Estimated by a model fitted to DFT

formula, space group, system, functional, remark, result
diamond-cubic Ge, Fd-3m, Bi on Ge's site next to interstitial Li, ML-predicted HSE06, -, binding energy (positive if they attract) (Bi_Ge(+1) + Li_i(+1) → Bi_Ge–Li_i(+2)) -0.28 eV
hexagonal GeO2, -, extra Mn atom between lattice sites adjacent to an extra Fe atom between lattice sites, ML-HSE06, -, E_B (neutral) 0.62 eV
wurtzite AlN, -, N_Al-H_i pair, ML-estimated HSE06, -, energy gain upon N_Al(-1) + H_i(-1) → N_Al–H_i(-2) 2.7 eV
"Hf0.5Zr0.5O2 in hafnia's polar orthorhombic form, with Hf and Zr in alternate (001) planes", -, Fe atom occupying a Hf site paired with Ga on the Hf site, estimated HSE06, shallow levels aren't counted, +2/+1 level relative to the VBM 0.4 eV